Estimates for ideal, clean interfaces

At the estimated r2SCAN+rVV10 level, the ZnF2(101)/CsH(100) interface shows a work of separation (WoS) of 0.5 J/m2.
According to estimated r2SCAN+rVV10, the ScPO4(100)/ThO2(111) interface has a work of separation (WoS) of 1 J/m2.
At the estimated r2SCAN+rVV10 level, the LaSn3(110)/Co2Si(100) interface shows a work of separation (WoS) of 3.1 J/m2.
According to estimated r2SCAN+rVV10, the PtAl(100)/PbSe(100) interface (remark: this method failed a lab check: work of separation) has a work of separation (WoS) of 1.1 J/m2.
At the estimated r2SCAN+rVV10 level, MnP-type NiSi(111) with a Cr(110) overlayer (remark: this method has passed no lab check, and failed one on pairs that react) shows an interfacial cleavage energy of 4.2 J/m2.
According to estimated r2SCAN+rVV10, the Cs(110)/HfH2(101) interface has a work of separation (WoS) of 0.5 J/m2.
At the estimated r2SCAN+rVV10 level, rhombohedral perovskite-type LaAlO3(10−14) with a Pb(001) overlayer (remark: this method failed a lab check: a work of adhesion's change between two substrates) shows an interfacial cleavage energy of 0.5 J/m2.
According to estimated r2SCAN+rVV10, P42/mnm Bi2MgO6(110) on Pm-3m Ca3BiN(110) has a work of separation (WoS) of 3.1 J/m2.
At the estimated r2SCAN+rVV10 level, the NaLuS2(10-14)/Bi2Al4O9(010) interface shows a work of separation (WoS) of 0.5 J/m2.
According to estimated r2SCAN+rVV10, the W2C(101)/Mo3Si(111) interface has a work of separation (WoS) of 5.3 J/m2.
According to estimated r2SCAN+rVV10, the NbO(100)/TbMg(100) interface has a work of separation (WoS) of 2.9 J/m2.
At the estimated r2SCAN+rVV10 level, the Nb3S4(11-20)/LaCuO2(11-20) interface (remark: this method failed a lab check: work of separation) shows a work of separation (WoS) of 0.8 J/m2.
According to estimated r2SCAN+rVV10, the Co2MnSi(110)/NiAl(110) interface has a work of separation (WoS) of 4.4 J/m2.
At the estimated r2SCAN+rVV10 level, the TaO2(101)/BaSiN2(010) interface (remark: this method failed a lab check: work of separation) shows a work of separation (WoS) of 0.5 J/m2.
At the estimated r2SCAN+rVV10 level, the BaI2(001)/OsAs2(010) interface shows a work of separation (WoS) of 0.5 J/m2.
At the estimated r2SCAN+rVV10 level, the MoC(10-11)/Co2AlSi2(01-11) interface shows a work of separation (WoS) of 3.7 J/m2.